# ML estimates for real and hypothetical materials (not calculations)

crystal  functional  remark  electron barrier [eV]
Fm3̄m Pd (100)/R3̄ TiNb₃O₆ (101̄1) interface  ML-r2SCAN+rVV10 with HSE06 band edges  this method failed a lab check  0.8
Fd3̄m LiGa (100)/R3̄m LiRhO₂ (0001) interface  ML-r2SCAN+rVV10 with HSE06 band edges  this method failed a lab check  1.0